Rough figures, taken from calculations and perturbed at random.

Approximate HSE puts the metastable trap depth Ec − Et (+1/0) for Si on Y's site next to interstitial H in cubic Y2O3 (Ia-3) at 3.4 eV.
With the approximate HSE06 + SOC functional, the segregation energy relative to the bulk for Sb_Ge at the a-Ni₀.₅₀(Si,Ge)0.50/Si₀.₅Ge₀.₅ interface (layer 3, site 4, neighbors: 4 Si, sample 2) works out to about -0.80 eV.
In the approximate r2SCAN+rVV10 with HSE06 band edges description of rhombohedral B₆P (101̄1) grown on cubic CrN (100), the conduction band lineup (B₆P measured from CrN) is about 0.8 eV.
Entry for a H interstitial defect paired with a C dopant on an As site (Hᵢ–C_As) in AlAs: approximate HSE metastable trap depth Ec − Et (-1/-2) = 1.27 eV.
Note on the Ga vacancy paired with an In dopant on a Ga site (V_Ga–In_Ga) in GaN (remark: In_Ga–v_Ga(+1) can rearrange into a lower defect; In_Ga–v_Ga can rearrange into a lower defect): complex binding energy (> 0 is attractive) for Fermi level at the valence band maximum with approximate HSE is -0.05 eV.
The value we adopt for the approximate HSE highest solute-jump saddle-point energy Esp of the Sn–vacancy pair moving on the Si sublattice in SiC (F4̄3m, 3C, +1 charge state, unpaired electrons: 1) is 6.7 eV.
For Ir with Cd in solid solution (550 K), the Gibbs free energy of grain boundary segregation expected from approximate r²SCAN is about -0.56 eV.
Approximate r2SCAN+rVV10 with HSE06 band edges puts the conduction band lineup (AlN measured from IrF₃) for P63mc AlN(11-20) on R-3c IrF3(01-12) at about 2.5 eV.
Based on approximate HSE06 + SOC, the conduction band lineup (InAs₀.₂₅P₀.₇₅ measured from In₀.₅Ga₀.₅As₀.₁₈₇₅P₀.₈₁₂₅) for In0.5Ga0.5As0.1875P0.8125/InAs0.25P0.75 on InP(110) is estimated at -0.13 eV.
Approximate r²SCAN 3D migration energy barrier Em for K migration by the interstitial mechanism in Si (Fd-3m, diamond-cubic, charge +1): 1.59 eV.
When Pd with Rh in solid solution (900 K) is treated with approximate r²SCAN, the most negative segregation energy is about 0.0 eV.
The approximate HSE06 (VASP, unrelaxed) value of the segregation energy relative to the bulk for sample 10 of the contact of amorphous Ti₀.₅₀(Si,Ge)0.50 on Si₀.₅Ge₀.₅ with Ge replaced by In at plane 4, site 3 (2 Ge and 2 Si neighbours) is about -0.4 eV.
For the Bi–vacancy pair (E center) (V_Si–Bi_Si) in Si (remark: the host may rearrange around v_Si(-2)), the approximate HSE complex binding energy (> 0 is attractive) for (Bi_Si–V_Si)⁻¹ formed from Bi_Si⁺¹ + V_Si⁻² is 2.30 eV.
Q: What is the approximate r2SCAN+rVV10 with HSE06 band edges conduction band lineup (Sb₂Te₃ measured from SbI₃) for monolayer Sb₂Te₃ stacked on monolayer SbI₃? A: -0.3 eV.
In the approximate r²SCAN description of Se in place of Ge or Si at the interface of Ge on Si0.25Ge0.75(001) (0.79×10¹⁴ per cm²) (remark: the alloy is an ordered stand-in), the segregation energy from bulk Si₀.₂₅Ge₀.₇₅ is about 0.01 eV.
If you need the complex binding energy (> 0 is attractive) for Fermi level at the conduction band minimum for the In vacancy paired with a W dopant on an In site (V_In–W_In) in InGaZnO₄ (P2/m, ordered alloy structure), approximate HSE gives about 2.15 eV.
For Sc substituting for Al or Ga at the Al₀.₂₅Ga₀.₇₅N/GaN(0001) interface (0.95×10¹⁴ cm⁻²), the approximate r²SCAN segregation energy from bulk Al₀.₂₅Ga₀.₇₅N is about 0.02 eV.
Within approximate r²SCAN, the 3D migration energy barrier Em for Sb interstitial migration in MgO (+5 charge state) (remark: 1 of the search's elastic bands or relaxations gave no result, which could hide a lower path; In r2SCAN another form that isn't compact lies up to 0.5 eV below the one that the barrier counts from) comes to about 4.0 eV.
